Machine-learning estimates, not calculations

Calculations on $\mathrm{Mn_{i}}$ diffusion in ZrO$_{2}$ (P4$_{2}$/nmc) (tetragonal, charge state +3) with ML-predicted r²SCAN yield a migration barrier of 1.93 eV. With surrogate HSE06, we obtain for Mg on Si's site next to Pd on Si's site in diamond cubic Si (Fd-3m) (remark: shallow levels aren't counted) an acceptor ionization energy (0/-) of 0.92 eV. With ML-HSE06, we obtain for interstitial Cl adjacent to S on the Se site ($\mathrm{Cl_{i}}$–$\mathrm{S_{Se}}$) in 2H-WSe$_{2}$ a complex binding energy (energy released on pairing) for Fermi energy at the valence band edge of 0.29 eV. Calculations on $\mathrm{W_{i}}$ diffusion in GaAs (F-43m) (zinc-blende, charge state +1) with surrogate r²SCAN yield a migration barrier of 1.18 eV. With ML-HSE06, we obtain for Ti on the Al site adjacent to C on the Al site (TiAl–CAl) in wurtzite AlN a complex binding energy (energy released on pairing) for $\mathrm{C_{Al}}$ (q = 0) + $\mathrm{Ti_{Al}}$ (q = 0) -> ($\mathrm{C_{Al}}$–$\mathrm{Ti_{Al}}$) (q = 0) of 1.16 eV. With estimated HSE06, we obtain for Ca on In's site next to interstitial Cr in bixbyite In2O3 (Ia-3) a complex binding energy (energy released on pairing) for neutral defects of 2.76 eV. Calculations on interstitial Na adjacent to Ge on the W site ($\mathrm{Na_{i}}$–$\mathrm{Ge_{W}}$) in tungstenite (WS$_{2}$) (P6$_{3}$/mmc) with ML-HSE06 (remark: shallow levels aren't counted) yield an acceptor ionization energy (0/-) of 0.16 eV. Calculations on C on Hf's site next to Li on Hf's site in monoclinic HfO2 (P21/c) with ML-predicted HSE06 (remark: shallow levels aren't counted) yield a (+/0) thermodynamic transition level above the valence band edge of 0.76 eV. Calculations on Sn on the Si site adjacent to Al on the Si site (SnSi–AlSi) in beta-Si$_{3}$N$_{4}$ with ML-HSE06 yield a complex binding energy (energy released on pairing) for $\mathrm{Al_{Si}}$ (q = 0) + $\mathrm{Sn_{Si}}$ (q = 0) -> ($\mathrm{Al_{Si}}$–$\mathrm{Sn_{Si}}$) (q = 0) of 0 eV. Calculations on Sn on the Sr site adjacent to Fe on the Ti site (SnSr–FeTi) in tetragonal SrTiO$_{3}$ (I4/mcm) with surrogate HSE06 (remark: shallow levels aren't counted) yield a (4+/3+) thermodynamic transition level below the conduction band edge of 3.1 eV. With estimated r²SCAN, we obtain for $\mathrm{Pt_{i}}$ diffusion in YOF (R-3m) (rhombohedral, charge state 0) a migration barrier of 1.44 eV. With ML-estimated HSE06, we obtain for F on O's site next to interstitial Fe in alpha-quartz GeO2 (P3121) a complex binding energy (energy released on pairing) for neutral defects of 1.8 eV.